Estimated by a model fitted to DFT

* LaMg(110) on Ca₃SnO(110): ML-r2SCAN+rVV10 (remark: this method failed a lab check: work of separation) W_sep 0.91 J/m^2